Estimated by a model fitted to DFT

fcc Pb(100) deposited on cubic Rb2TeCl6(100) / ML-r2SCAN+rVV10 (remark: this method failed a lab check: work of separation) / work of interfacial separation: 0.19 J/m^2
cubic ErAuSn(110) deposited on tetragonal SmSF(001) / ML-r2SCAN+rVV10 / work of interfacial separation: 1.37 J/m^2
R-3m BaSiF6(11-20) on R3m BaTiO3(11-20) / ML-r2SCAN+rVV10 / work of interfacial separation: 0.53 J/m^2
cubic BaSnO3(100) deposited on cubic TiNiSn(110) / ML-r2SCAN+rVV10 / work of interfacial separation: 2.5 J/m^2
rhombohedral Ni3Se2(01-12) deposited on rhombohedral KYS2(10-14) / ML-r2SCAN+rVV10 (remark: this method failed a lab check: work of separation) / work of interfacial separation: 0.42 J/m^2
antiperovskite K3OI(110) deposited on orthorhombic PbO(100) / ML-r2SCAN+rVV10 / work of interfacial separation: 0.25 J/m^2
Chevrel-phase Mo3Te4(10-11) deposited on chalcopyrite CuBS2(101) / ML-r2SCAN+rVV10 (remark: this method failed a lab check: work of separation) / work of interfacial separation: 0.74 J/m^2
Pm-3m BaMoO3(111) on P4132 Ta3Al2C(100) / ML-r2SCAN+rVV10 / work of interfacial separation: 3.17 J/m^2
Sr(111) on top of TiB(101) (FeB type) / ML-r2SCAN+rVV10 (remark: this method has passed no lab check, and failed one on pairs that react) / work of separation (WoS): 2.01 J/m^2
R-3m CdCl2(0001) on P-3m1 CaMg2As2(0001) / ML-r2SCAN+rVV10 / work of interfacial separation: 0.26 J/m^2
Pt(001) on HfN(001) (rock salt structure) / ML-r2SCAN+rVV10 (remark: this method has passed no lab check, and failed one on pairs that react) / work of separation (WoS): 4.62 J/m^2
Fm-3m VH2(111) on P63/mmc K3As(0001) / ML-r2SCAN+rVV10 (remark: this method failed a lab check: work of separation) / work of interfacial separation: 0.56 J/m^2